formula & space group & theory & me* [m0] \\
\hline
rhombohedral FeO3Zr & #148 & ML-r2SCAN+U & 4.7 \\
monoclinic CsInPo2 & #15 & ML-r2SCAN+rVV10 & 0.30 \\
Ca2Zn3TeC2O12 & C2/c & ML-r2SCAN, without spin-orbit coupling, over all directions & 1.01 \\
orthorhombic Ag2Br4Cl6Mn2Tc & #44 & ML-r2SCAN+rVV10 & 5.2 \\
monoclinic Cs3Li3Nb2NpO9 & #8 & ML-r2SCAN+rVV10 & 2.8 \\
RbCuZrO3 & Cmcm & ML-r²SCAN & 1.14 \\
rhombohedral Br2SZn & #166 & ML-r²SCAN & 0.68 \\
low-temperature argyrodite ILi6PS5 & - & ML-r²SCAN & 0.64 \\
Ca3ZrHg3Te6S2 & P63mc & ML-r2SCAN+rVV10 & 0.46 \\
monoclinic Cd3Cl27Cs9Sn4Zr2 & #9 & ML-r2SCAN+rVV10 & 3.7 \\
Sr2Ca3P4 & P21/c & ML-r2SCAN+rVV10 & 1.19 \\
Rb3La3ZrSe8 & R-3m & ML-r2SCAN+rVV10 & 0.80 \\